Estimates, from a fitted model

Columns: ML-estimated volume per atom [Å³ per atom]; ML-estimated modulus of rigidity [GPa]; ML-estimated formation energy [eV/atom]; ML-estimated bulk modulus B [GPa]
MnGaSn, 18.4 34.5 -0.15 62
Zn2Ba2Ag2S2O11, 13.9 27.6 -1.92 68
LiTbAs2H2CO7, 12.2 25.2 -1.87 55
SnS2O8, 12.8 25.6 -1.52 35.9
Ga3Fe4Si12, 13.7 94 -0.24 139
SmBPt3, 15.7 74 -0.87 180
cubic TbHg0.92Ge0.08 [Pm-3m], 25 27.9 -0.62 70
CsYO2, 18.4 46.6 -2.98 85
LiTa2Bi2P3O16, 13.5 45.6 -2.45 74
NaNbSi3O9, 13.3 42.2 -2.95 62
BaSn4O9, 13.4 63 -2.18 149
Na2CrTeBr2O12, 14.8 15.7 -0.88 28.2
NdH2CSe2O6, 13.4 17.8 -1.55 40.4
BCu3Li2, 12.1 30.6 -0.05 79
MgBeSn2As4, 24 31.7 -0.28 62
InSb0.16As0.84, 29 27.3 -0.26 57
KMgCl3, 24 15.5 -2.29 29.3
Cr2FeCoO5, 10.4 64 -1.97 176
Zn2Ca(TaO4)2, 12.3 46.5 -2.78 124
Li1.4Tl0.6NiCrF7, 12.0 31.8 -2.72 66
MoS2Cl12, 27 5.4 -0.54 10.3
Cs2LiPO4, 17.5 15.8 -2.55 36.5
orthorhombic Zn0.97Cu0.03SO4 [Pnma], 11.5 37.6 -1.67 73
Nd2Ga9Pd3, 17.8 42.2 -0.69 100